Surrogate-model predictions

formula; space group; case; theory; result
α-quartz SiO2; -; substitutional N on the O site and the Ca_Si substitutional defect side by side; estimated HSE06; association energy for Ca_Si(-1) + N_O(0) → Ca_Si–N_O(-1) 1.82 eV
diamond cubic Si; -; interstitial chromium beside a Fe_Si substitution; surrogate HSE06; binding energy for Fe_Si(+1) + Cr_i(+1) → Fe_Si–Cr_i(+2) 0.3 eV
rutile GeO2; P42/mnm; complex of Sc on the Ge sublattice and a vacancy left by a missing O atom at nearest-neighbour separation; ML-HSE06; binding energy (attraction positive) for Sc_Ge(-1) + v_O(0) → Sc_Ge–v_O(-1) 0.43 eV
hexagonal BN; -; P_N-H_i pair; ML-estimated HSE06; neutral complex dissociation energy 1.18 eV
hexagonal La2O3; P-3m1; B on La's site next to a vacancy of O; ML-predicted HSE06; binding energy of the neutral pair 0.38 eV
zinc-blende GaAs; F-43m; one Ta atom in place of a host Ga atom directly beside the K_Ga substitutional defect; ML-estimated HSE06; binding energy, neutral complex from neutral partners 1.83 eV
diamond-cubic Ge; Fd-3m; N_Ge-F_i complex; estimated HSE06; fixed-charge binding energy (q = 0) 1.13 eV
HfO2; Pca21; P on O's site next to Sc on Hf's site; ML-predicted HSE06; binding energy of the +6 complex 2.01 eV
HfZrO4; Pc; nearest-neighbour pair of one In atom in place of a host Zr atom and substitutional C on the Hf site, an ordered alloy; ML-estimated HSE06; binding energy of the 0 complex 0.55 eV
α-Al2O3; R-3c; Sn replacing an Al atom next to a H_i interstitial; ML-HSE06; binding energy of the pair in charge state +2 -0.33 eV
zinc-blende InP; F-43m; substitutional Cl on the P sublattice beside Cd replacing an In atom; ML-estimated HSE06; pair binding energy at total charge +1 0.98 eV
wurtzite ZnO; P63mc; interstitial H paired with a Na interstitial; surrogate HSE06; equilibrium binding energy at the conduction band's bottom -0.31 eV
zinc-blende ZnS; F-43m; B on Zn's site next to Cd on Zn's site; estimated HSE06; charge-conserving binding energy for B_Zn(+1) + Cd_Zn(0) → B_Zn–Cd_Zn(+1) 0.22 eV
α-BeO; -; Nb replacing a Be atom next to a vacant Be site; estimated HSE06; binding energy (positive if they attract) (between neutral defects) 9.14 eV
bixbyite Sc2O3; -; single Li atom replacing Sc and As occupying one O site side by side; estimated HSE06; binding energy associated with As_O(0) + Li_Sc(-2) → As_O–Li_Sc(-2) 0.85 eV
m-ZrO2; -; K at a site normally held by Zr and Sn at a site normally held by Zr side by side; ML-estimated HSE06; pair binding energy (K_Zr(-1) + Sn_Zr(0) → K_Zr–Sn_Zr(-1)) 0.66 eV
wurtzite GaN; -; manganese on the gallium site paired with zirconium replacing a gallium atom; estimated HSE06; energy lowering upon pairing, Mn_Ga(-1) + Zr_Ga(+1) → Mn_Ga–Zr_Ga(0) 0.61 eV
cubic AlAs; -; Sc-on-Al substitution as a nearest neighbour of substitutional Na on the Al site; ML-HSE06; binding energy for Na_Al(-1) + Sc_Al(0) → Na_Al–Sc_Al(-1) 0.05 eV
β-Ga2O3; -; complex of Ca substituting for Ga and an O vacancy; ML-estimated HSE06; fixed-charge binding energy (q = +1) 1.34 eV
anatase O2Ti; No. 141; interstitial vanadium atom complexed with an interstitial nitrogen atom; ML-hybrid DFT (HSE06); binding energy for N_{i}••• + vanadium_{i}••• -> (N_{i}-vanadium_{i})•••••• (isolated defects minus complex) -0.53 eV
zircon, ZrSiO4; -; B_Si-V_Si pair; ML-predicted HSE06; Fermi-level-dependent binding energy at mid-gap -0.81 eV
zinc-blende GaSb; -; molybdenum in place of one gallium atom paired with tungsten at a gallium site; ML-HSE06; binding energy (positive if they attract) (Mo_Ga(0) + W_Ga(0) → Mo_Ga–W_Ga(0)) 0.35 eV
cuprite (Cu2O); -; Cl_O-Cl_i complex; ML-predicted HSE06; fixed-charge binding energy (q = 0) 0.99 eV
beta-Si3N4; P63/m; Ta on Si's site next to Zr on Si's site; surrogate HSE06; binding energy (positive if they attract) (Ta_Si(0) + Zr_Si(-1) → Ta_Si–Zr_Si(-1)) 1.13 eV